Predictions of a model fitted to DFT for materials that may not exist.

ML-DFT (PBEsol) gives tetragonal V<sub>5</sub>HfS<sub>4</sub> in I4/m a bulk modulus K of 170 GPa.
ML-DFT (r2SCAN) gives orthorhombic BeSn<sub>2</sub>N<sub>2</sub> in Pmc2<sub>1</sub> a bulk modulus K of 77 GPa.